{"formula": "BaZn3Ni4F16", "sg": "P4/nmm", "xc": "ML-r²SCAN+U", "shear elastic modulus [GPa]": 39.3}
{"formula": "glassy Te38Ge36As18S8", "xc": "ML-r²SCAN+D3", "remark": "a learned potential made the glass", "predicted band gap (tail states excluded) [eV]": 1.06}
{"formula": "Hg0.125Cd0.875S0.25Se0.75/ZnxMg1−xSe (x = 0.625) heterostructure on In0.5Ga0.5Sb(001)", "xc": "ML-HSE06 + spin-orbit coupling", "remark": "this method failed a lab check", "VBM of the first layer relative to the second layer [eV]": 0.04}
{"formula": "amorphous Sn94Al6 oxynitride with 28% N", "xc": "ML-r²SCAN+rVV10", "remark": "a learned potential made the glass", "density [g cm⁻³]": 6.35}
{"formula": "Sr3Ca3SnS8", "sg": "R-3m", "case": "(10-14) surface", "xc": "ML-r²SCAN+rVV10", "surface formation energy [J/m²]": 0.56}
{"formula": "CdLaPO", "sg": "No. 129", "xc": "ML-r2SCAN meta-GGA", "high-frequency dielectric constant ε∞": 8.3}
{"formula": "Pt2Co2Fe", "sg": "No. 6", "xc": "ML-r2SCAN meta-GGA", "plasma frequency ωp [eV]": 5.53}
{"formula": "Sc2AuBiO6", "sg": "No. 74", "case": "Sc vacancy (V_Sc) diffusion, ion charge: 2, path: the easiest", "xc": "ML-HSE06 on a learned potential's paths", "barrier height for migration [eV]": 2.04}